# A fitted model's guesses (not first-principles results)

We ran ML-DFT-HSE06 on a rhodium self-interstitial in Al2O9Rh4 (P2_1/c) (remark: further charges may be stable) and found that its (-1/0) thermodynamic transition level above the valence band edge is 2.46 eV.